Calculated results with some random noise added

Calculations on a F–Sr defect pair (F(O)–Sr(Hf)) in orthorhombic HfO2 (space group Pca21, orthorhombic) with approximate DFT-HSE06 yield a binding energy (positive if they attract) (Fermi level at mid-gap) of 1.11 eV.